# Output of a DFT surrogate for known or invented materials

ML-RPBE run on (221)-oriented CaCe3OS3 surface (space group #221) finished: COOH adsorption energy (RPBE) = -1.83 eV
ML-RPBE run on (0001)-oriented Co2Ge3 surface (space group #164) finished: RPBE-calculated hydrogen adsorption energy ΔE_H* = -0.06 eV